Surrogate-model predictions

Compound	Symmetry	System	Functional	Result
wurtzite AlN	-	Fe_Al substitutional defect and O on the N sublattice side by side	ML-estimated HSE06	binding energy for Fe_Al(-1) + O_N(-1) → Fe_Al–O_N(-2) 0.65 eV
monoclinic HfO2	-	nearest-neighbour configuration of an interstitial Be atom and a single Ta atom replacing Hf	estimated HSE06	energy released by the reaction Ta_Hf(-1) + Be_i(-1) → Ta_Hf–Be_i(-2) 0.37 eV
rutile SnO2	-	nearest-neighbor pair of In replacing a Sn atom and In at a Sn site	ML-HSE06	association energy for In_Sn(0) + In_Sn(+1) → In_Sn–In_Sn(+1) 0.6 eV
α-Al2O3	-	Si on the Al sublattice next to the S-on-O substitution	ML-HSE06	energy released by the reaction S_O(+2) + Si_Al(+1) → S_O–Si_Al(+3) -0.6 eV
4H-SiC	P63mc	nearest-neighbour pair of one N atom in place of a host Si atom and substitutional O on the Si site	estimated HSE06	fixed-charge binding energy (q = +2) 0.68 eV